| Crystal | Space group | Theory | Static dielectric constant |
|---|---|---|---|
| NiAl2La6CaSe14 | P1, No. 1 | ML-r2SCAN and HSE06 | 19.4 |
| Co7Fe3SrF25 | P-3m1, No. 164 | ML-r2SCAN+U and HSE06 | 7.7 |
| V2Mn2LiF15 | R3c, No. 161 | ML-r2SCAN+U and HSE06 | 6.7 |
| Sr2LiCuRu2O6 | C2/c | ML-HSE06 | 15.2 |
| WV7Sc8O32 | P1, No. 1 | ML-r2SCAN and HSE06 | 23.2 |
| CrY2SbO7 | Imma, No. 74 | ML-r2SCAN+U, with HSE06's ε∞ | 16.5 |
| Cr2AgYO8 | I-4m2, No. 119 | ML-r2SCAN+U and HSE06 | 11.0 |
| KCuPO4·H2O | P21/c, No. 14 | ML-r2SCAN and HSE06 | 5.99 |
| LiCo(SeO4)F | P-1 | ML-r2SCAN+U and HSE06 | 6.6 |
| CrMgBaF7 | P21/c, No. 14 | ML-r2SCAN+U and HSE06 | 7.6 |
| Al6MgSiAs8 | P-421m, No. 113 | ML-r²SCAN | 10.4 |
| SrTl2O4 | Pnma, No. 62 | ML-r²SCAN | 20.7 |
| Bi4Gd2BrO8F | P21/c, No. 14 | ML-r2SCAN and PBEsol | 28.1 |
| Bi2CaSrI2O4 | P-1, No. 2 | ML-r²SCAN | 14.4 |
| YCr3(BO3)4 (yttrium chromium borate) | R32, No. 155 | ML-r2SCAN+U and HSE06 | 10.8 |
| Ag2B2SbSe3 | P21, No. 4 | ML-HSE06 | 11.4 |
| Zn2CaAs2 | P-3m1, No. 164 | ML-HSEsol | 17.3 |
| TaSnGdO6 | P312, No. 149 | ML-r2SCAN+U, with HSE06's ε∞ | 20.1 |
| Te2W9Se12S4 | P-6m2, No. 187 | ML-r2SCAN and r2SCAN+rVV10 | 12.2 |
| CaBaO2 | Pnma, No. 62 | ML-r²SCAN | 18.1 |
| Gd2W2O9 | P21/c | ML-r2SCAN+U+rVV10, with HSE06's ε∞ | 21.5 |
| RbZn2BO3I2 | R32, No. 155 | ML-r²SCAN | 5.07 |
| C8H8N6O3 | P-1, No. 2 | ML-r²SCAN | 4.32 |
| CuYSrS3 | Pnma, No. 62 | ML-r2SCAN and r2SCAN+rVV10 | 13.2 |
| Ag4Ta7AsF48 | P321, No. 150 | ML-r2SCANh | 5.90 |
| LaYGa2O6 | Pccn | ML-r²SCAN | 23.0 |
| Hf2TiO5 | Pca21 | ML-r2SCAN and HSE06 | 18.4 |
| GePN3 | I212121 | ML-HSE06 | 8.4 |
| TiTl2F6 | P63mc, No. 186 | ML-r²SCAN | 21.5 |
| In2Bi2TeMoO12 | P21 | ML-r²SCAN | 26.1 |
| CuTa2O6 (copper(II) tantalate) | Immm, No. 71 | ML-r²SCAN | 58.8 |
| Dy2Sr3O8 | C2, No. 5 | ML-r2SCAN+U and HSE06 | 10.8 |